tetragonal Be$_2$PdSe$_2$S (space group P$\bar{4}$m2) was studied in ML-r2SCANh, where its estimated energy gap equals 1.33 eV.
trigonal In$_2$VSe$_4$ (indium vanadium selenide) (space group P$\bar{3}$m1) was studied in ML-r2SCAN+rVV10, where its estimated energy gap equals 0.22 eV.
Within ML-r2SCAN+rVV10, the (010) surface of ErNiGeSi2 (space group Cmmm) is found to have an E$_{surf}$ of 1.81 J m⁻².
Within ML-HSE06 hybrid DFT, orthorhombic Ba$_3$Hf$_2$MoO$_9$ (barium hafnium molybdenum oxide) (space group Pbcm) is found to have an estimated energy gap of 1.26 eV.
Within ML-r2SCAN meta-GGA, orthorhombic Si$_3$InO (space group Imma) is found to have an estimated energy gap of 0.22 eV.
Substitutional tellurium on the phosphorus site in orthorhombic Zn$_7$P$_{10}$ (zinc phosphide) (space group Fdd2) was studied in ML-r2SCAN with HSE06 band edges (remark: further charges may be stable), where its acceptor level (0/−) above E$_v$ equals 1.91 eV.
The (0001) surface of Y6MgSi2Se14 (space group P3) was studied in ML-r2SCAN+rVV10, where its ionisation energy equals 5.73 eV.
Within ML-r2SCAN meta-GGA, trigonal ZrNa$_2$P$_2$ (zirconium sodium phosphide) (space group P$\bar{3}$m1) is found to have a plasma frequency of 1.36 eV.
Ir(111) on Zr-ended Zr2SnC(0001) (211 MAX structure) was studied in ML-r2SCAN+rVV10 (remark: this method failed a lab check), where its ideal work of separation (W$_{sep}$) equals 5.80 J m⁻².
orthorhombic SmAuAs$_2$ (samarium gold arsenide) (space group Cmce) was studied in ML-r2SCAN meta-GGA (remark: 4f levels left out), where its estimated energy gap equals 0.00 eV.
Within ML-r2SCAN meta-GGA, LuNbO4 (space group C2/c) is found to have a conduction-band effective mass of 2.12 mₑ.
Within ML-r2SCAN+rVV10, a-As$_{21}$Ge$_{38}$Se$_{25}$Te$_{16}$ (remark: a learned potential made the glass) is found to have a mass density of 4.95 g/cm^3.